Wherever a method is named below, the value is a machine-learned estimate of what it would give, not a calculation or measurement. Some random noise has been added.

In the surrogate DFT-HSE06 description of Zr on N's site next to interstitial Pd in Si2N2O (Cmc21), the pairing energy (neutral defects, positive means attraction) is 4.7 eV.
Property: complex binding energy for neutral pair from neutral constituents (energy released on pairing); system: a pair made of a Sb dopant on an Al site and a N self-interstitial in AlN; surrogate DFT-HSE06 value: about 3.9 eV.
Entry for Cl on O's site next to interstitial B in alpha-quartz GeO2 (P3121): surrogate DFT-HSE06 pair binding energy (energy cost of separating the pair) for neutral defects = 0.0 eV.
Here the pair binding energy (neutral pair from neutral constituents, isolated defects minus complex) for interstitial Cr next to interstitial Cu in zinc-blende GaP (F-43m) is given by surrogate DFT-HSE06 as 0.4 eV.
The table lists the surrogate DFT-HSE06 pair binding energy for neutral defects (energy cost of separating the pair) for the Cr_i-La_W associate in 2H-tungsten disulphide (P63/mmc) as 1.92 eV.
With surrogate DFT-HSE06, the binding energy (positive if they attract) (between neutral defects) for interstitial H next to interstitial vanadium in zinc-blende GaSb (F-43m) is 2.10 eV.
Note on interstitial Al next to interstitial Sc in tetragonal SrTiO3 (I4/mcm): association energy (positive = bound) for neutral defects with surrogate DFT-HSE06 is 0.0 eV.
When Ta on the Ga site paired with O at an interstitial site in zinc blende GaP (F-43m) is treated with surrogate DFT-HSE06, the pairing energy (energy released on pairing) for neutral pair from neutral constituents is 2.3 eV.
The surrogate DFT-HSE06 result for the pairing energy for neutral defects (energy released on pairing) of an As monovacancy paired with an interstitial Ni atom in AlAs is about 2.6 eV.
Property: E_bind (positive = bound) for neutral pair from neutral constituents; system: interstitial Fe neighboring a P-on-As substitution (Fe_i–P_As) in CuAu-I ordered In0.5Ga0.5As (#115, chemically ordered alloy); surrogate DFT-HSE06 value: 0.5 eV.
The table lists the surrogate DFT-HSE06 pairwise binding energy for the nearest-neighbour pair of substitutional Si on the S site and Nb occupying one W site in 1L tungsten disulfide (remark: all defects neutral) as 0.2 eV.
Surrogate DFT-HSE06 | a Ru–vacancy defect pair (Ru_i–Va_Y) in cubic yttrium(III) oxide | binding energy (positive if they attract) (between neutral defects) | 9.1 eV
